Neural-network predictions for real and hypothetical materials (not simulated directly):

Calculations on Ni3Cr deposited on amorphous HfO2, interfacial oxygen 2 nm⁻² with ML-DFT (r2SCAN) (remark: a learned potential made the glass; this method failed a lab check) yield an effective work function of 4.54 eV.
With ML-r2SCAN+rVV10, we obtain for amorphous Zn39Mg29In22Ga10 oxide (remark: a learned potential made the glass) a Young's modulus of 105 GPa.
With ML-DFT (r2SCAN), we obtain for Y2MnCu6(1 1 0) surface (space group No. 225) a work function of 3.70 eV.
With ML-r2SCAN+rVV10, we obtain for LiBiPt2O4(0 0 1) surface (space group No. 129) an ionization potential of 3.22 eV.